Surrogate-model predictions

ML-r²SCAN+rVV10 gives P63/mmc Ru(0001) on Cmcm NiB(111) a W_sep of 4.51 J m⁻².

ML-r²SCAN+rVV10 gives the DyH2(110) (Fm-3m)/SrF2(111) (Fm-3m) interface (remark: this method failed a lab check: work of separation) a W_sep of 0.48 J m⁻².

ML-r²SCAN+rVV10 gives the Cu6Sn5(001) (C2/c)/YPtSb(110) (F-43m) interface (remark: this method failed a lab check: work of separation) a W_sep of 1.71 J m⁻².

ML-r²SCAN+rVV10 gives the TiSi2(010) (Cmcm)/Nb3Si(100) (P42/n) interface a W_sep of 3.97 J m⁻².

ML-r²SCAN+rVV10 gives the La2TiO5(100) (Pnma)/Sb2S3(100) (Pnma) interface a W_sep of 0.89 J m⁻².

ML-r²SCAN+rVV10 gives the LaMg2(110) (Fd-3m)/ScPdSb(100) (F-43m) interface (remark: this method failed a lab check: work of separation) a W_sep of 1.84 J m⁻².

ML-r²SCAN+rVV10 predicts that the Cr2AlC(0001) (P63/mmc)/TiIr3(111) (Pm-3m) interface has a W_sep of 6.44 J m⁻².

ML-r²SCAN+rVV10 predicts that P63mc Ru7B3(10-10) on I-42d CuBSe2(110) (remark: this method failed a lab check: work of separation) has a W_sep of 2.33 J m⁻².